Estimates from a network trained on simulations for real and hypothetical materials (not simulated directly)

With ML-r²SCAN, we obtain for amorphous 43ZnO–24WO3–17SiO2–16SnO2 (mol%) (remark: a learned potential made the glass) a static dielectric constant of 11.0.

Calculations on amorphous Sb34As14Fe12Se40 with ML-r²SCAN (remark: a learned potential made the glass) yield a static dielectric constant of 26.2.

With ML-r²SCAN, we obtain for amorphous 56.2Y2O3–43.8SiO2 (mol%) (remark: a learned potential made the glass) a static dielectric constant of 14.5.

With ML-r²SCAN, we obtain for amorphous 47.1Al2O3–21La2O3–31.9SiO2 (mol%) (remark: a learned potential made the glass) a static dielectric constant of 11.5.

With ML-r²SCAN, we obtain for amorphous S15Ge7Se5Te73 (remark: a learned potential made the glass) a static dielectric constant of 29.3.

Calculations on amorphous 58SiO2–38GeO2–4BaO (mol%) with ML-r²SCAN (remark: a learned potential made the glass) yield a static dielectric constant of 4.97.

With ML-r²SCAN, we obtain for amorphous 63Y2O3–37Ga2O3 (mol%) (remark: a learned potential made the glass) a static dielectric constant of 16.1.

Calculations on amorphous 47.1P2O5–52.9TeO2 (mol%) with ML-r²SCAN (remark: a learned potential made the glass) yield a static dielectric constant of 12.0.

Calculations on amorphous 73Al2O3–27La2O3 (mol%) with ML-r²SCAN (remark: a learned potential made the glass) yield a static dielectric constant of 13.1.

Calculations on amorphous 96.4SiO2–2.6B2O3–1Al2O3 (mol%) with ML-r²SCAN (remark: a learned potential made the glass) yield a static dielectric constant of 3.75.

Calculations on amorphous Si44Ge42Zr14 oxynitride with 37% N with ML-r²SCAN (remark: a learned potential made the glass) yield a static dielectric constant of 8.9.

Calculations on amorphous Si0.58B0.17Ca0.14Zr0.11O1.121N0.436 with ML-r²SCAN (remark: a learned potential made the glass) yield a static dielectric constant of 7.8.